A fitted model's guesses for possibly hypothetical materials (not simulated directly).

trigonal CuFe4Pd2O12 (10-10) in P-31m | ML-RPBE | ΔE_C (RPBE): 2.8 eV
cubic Y2HgO4 (310) in Fd-3m | ML-RPBE | ΔE_Cl (RPBE): -0.6 eV
orthorhombic Ir6MgAl5 (001) in Immm | ML-DFT (r2SCAN) | adsorption energy of OH calculated with the r²SCAN functional: -0.7 eV
tetragonal Sc3Cu2 (113) in P4/mmm | ML-DFT (r2SCAN) | adsorption energy of H2O calculated with the r²SCAN functional: -1.1 eV
cubic HgZn3Te4 (110) in P-43m | ML-RPBE | ΔE_S (RPBE): 0.6 eV
cubic Co3Pd (111) in Pm-3m | ML-DFT (r2SCAN) | adsorption energy of H2O calculated with the r²SCAN functional: -0.4 eV
ThSi2Ni3Ge in P-3m1, (10-12) surface | ML-DFT (r2SCAN) | hydrogen adsorption energy calculated with the r²SCAN functional: -0.5 eV
trigonal Ag2InAlTe4 (10-10) in P-3m1 | an ML model of the study of adsorption in HSE06 (starting from r2SCAN's structures) | CO adsorption energy (HSE06): -0.4 eV